These notes report only estimates from a machine-learned model of what the named methods would give, not calculations or measurements. Some random noise has been added.

ML-DFT-HSE06 | the V(Ge)–La(Si) center in zincblende Si0.5Ge0.5 (ordered alloy) | binding energy of the complex for neutral defects (> 0 is attractive) | 3.50 eV
When Ag<sub>Si</sub>-W<sub>i</sub> in zinc-blende Si<sub>0.5</sub>Ge<sub>0.5</sub> (F-43m, alloy in an ordered configuration) is treated with ML-DFT-HSE06, the pairing energy for neutral defects (energy released on pairing) is 1.5 eV.
With ML-DFT-r2SCAN, the impurity-modified work of separation for the interface between Cu(001) and ScB$_2$(10$\bar{1}$1) containing C at an areal density of 8.4 nm^-2 (remark: not checked against measurements) is 2.4 J m-2.
[ML-DFT-r2SCAN] The segregation energy (negative when the best interface site is more stable than a site inside the semiconductor) for the Ga_Ge substitutional defect at the Os (hcp)/Ge(111) interface (remark: an idealized interface) is -0.8 eV.
The E_bind (positive if bound) for neutral pair from neutral constituents for a Ge atom occupying a Ti lattice site paired with an In atom occupying a Sr lattice site (GeTi–InSr) in tetragonal SrTiO₃ (I4/mcm), according to ML-DFT-HSE06, is 0.0 eV.
Property: relaxed separation work; system: CuPd(110) on α-cristobalite-type SiO$_2$(111) with 1.9 atoms of Si per square nanometre where the two meet (remark: this method failed a lab check: a work of adhesion's change between two substrates); ML-r2SCAN+rVV10 value: about 0.95 J m-2.
In this work, the binding energy (positive if they attract) (between neutral defects) for a defect pair of substitutional Bi and an interstitial Li atom in germanium (Ge) at the ML-DFT-HSE06 level is about 0.26 eV.
With the ML-DFT-r2SCAN functional, the segregation energy (dopant energy at the best interface site minus that inside the semiconductor) for an interstitial Sc atom at an interface site in the Na/Ge(110) stack (remark: an idealized interface) works out to -2.73 eV.
The table lists the ML-DFT-HSE06 complex binding energy (isolated defects minus complex) for neutral defects for a vacancy of N next to Re on Ga's site in wurtzite GaN (P63mc) as 1.23 eV.
Density functional theory with ML-DFT-HSE06 puts the binding energy (neutral pair from neutral constituents, positive = bound) for interstitial Co neighboring interstitial Cu in CuAu-type In₀.₅Ga₀.₅As (alloy with ordered site occupancy) at 0.69 eV.
